Output of a DFT surrogate for materials that may not exist (not simulated directly):

Calculations on Sr5Sn4Ge3Pd15 (Imma) with ML-DFT (r2SCAN) yield a hydrostatic bulk modulus of 95 GPa.
Calculations on monoclinic Cl6 Mn1 Sn2 (C2/c) with ML-r2SCAN+U yield a hydrostatic bulk modulus of 14 GPa.
With ML-DFT (r2SCAN), we obtain for orthorhombic C1 La3 O2 (Immm) a hydrostatic bulk modulus of 116 GPa.
Calculations on orthorhombic Cu1 Ga1 S1 Te1 (I2₁2₁2₁) with ML-r2SCAN+rVV10 yield a hydrostatic bulk modulus of 67 GPa.
With ML-DFT (r2SCAN), we obtain for Ti2GaN (R3m) a hydrostatic bulk modulus of 169 GPa.
Calculations on SrGd4O6 (Cmcm) with ML-DFT (r2SCAN) yield a hydrostatic bulk modulus of 115 GPa.
With ML-DFT (r2SCAN), we obtain for monoclinic Cu1 In2 O4 W1 (P2₁/c) a hydrostatic bulk modulus of 65 GPa.
Calculations on La2ScMg5 (I4/mmm) with ML-DFT (r2SCAN) yield a hydrostatic bulk modulus of 39 GPa.
Calculations on SrAlGaO4 (Cmcm) with ML-r2SCAN+U yield a hydrostatic bulk modulus of 109 GPa.
With ML-DFT (r2SCAN), we obtain for monoclinic Ba2 In1 Zn3 (Cm) a hydrostatic bulk modulus of 29 GPa.
Calculations on tetragonal Co5 Hf1 Sc4 (P4/mmm) with ML-DFT (r2SCAN) yield a hydrostatic bulk modulus of 110 GPa.
Calculations on cubic Hf1 Mn7 O12 (Pa-3) with ML-r2SCAN+U yield a hydrostatic bulk modulus of 189 GPa.
With ML-DFT (r2SCAN), we obtain for Ba4ZnBi3O12 (Im-3m) a hydrostatic bulk modulus of 126 GPa.
With ML-DFT (r2SCAN), we obtain for hexagonal Ga3 Hf12 Mg1 Zn3 Zr2 (P-62m) a hydrostatic bulk modulus of 112 GPa.
With ML-DFT (r2SCAN), we obtain for tetragonal Fe10 Sc1 Sr1 Ti8 (P4/mmm) a hydrostatic bulk modulus of 91 GPa.
Calculations on monoclinic As5 Ba6 Ca4 Cr12 Fe8 Ge15 (Cm) with ML-DFT (r2SCAN) yield a hydrostatic bulk modulus of 54 GPa.